# Values estimated by a neural network for possibly hypothetical materials

Within ML-DFT-r2SCAN, LiRuGaSn (F-43m) is found to have a cell volume per atom of 15 A^3/atom.